Surrogate-model predictions

{"compound": "β-Si₃N₄", "system": "complex formed by a calcium atom occupying a silicon lattice site and a silicon-site vacancy", "method": "surrogate HSE06", "pair binding energy (Ca_Si′ + V_Si′′ → (Ca_Si-V_Si)′′′, energy released on pairing) [eV]": 0.96}
{"compound": "m-ZrO₂", "system": "complex formed by a sulfur atom occupying an oxygen lattice site and an interstitial nickel atom", "method": "surrogate HSE06", "pair binding energy (neutral defects, energy released on pairing) [eV]": 0.56}
{"compound": "bixbyite In₂O₃", "system": "complex formed by a beryllium atom occupying an indium lattice site and a fluorine atom occupying an oxygen lattice site", "method": "ML-predicted HSE06", "pair binding energy (neutral defects, energy released on pairing) [eV]": 2.36}
{"compound": "zinc blende Si₀.₅Ge₀.₅", "space_group": "F4̄3m", "system": "complex formed by a gallium atom occupying a germanium lattice site and an oxygen atom occupying a germanium lattice site, ordered alloy", "method": "surrogate HSE06", "pair binding energy (Ga_Ge′ + O_Ge•• → (Ga_Ge-O_Ge)•, energy released on pairing) [eV]": 0.77}
{"compound": "Si", "system": "complex formed by an interstitial nickel atom and an interstitial vanadium atom", "method": "estimated HSE06", "pair binding energy (EF at midgap, energy released on pairing) [eV]": 0.33}
{"compound": "C", "space_group": "Fd-3m", "system": "Co on C's site next to In on C's site", "method": "surrogate HSE06", "pair binding energy (Co_C× + In_C′ → (Co_C-In_C)′, energy released on pairing) [eV]": 0.85}
{"compound": "beta-Ga₂O₃", "system": "complex formed by a cadmium atom occupying a gallium lattice site and a tin atom occupying a gallium lattice site", "method": "ML-HSE06", "pair binding energy (Cd_Ga× + Sn_Ga• → (Cd_Ga-Sn_Ga)•, energy released on pairing) [eV]": 0.1}
{"compound": "4H-SiC", "system": "complex formed by an aluminum atom occupying a silicon lattice site and a nitrogen atom occupying a carbon lattice site", "method": "ML-HSE06", "pair binding energy (EF at midgap, energy released on pairing) [eV]": 0.96}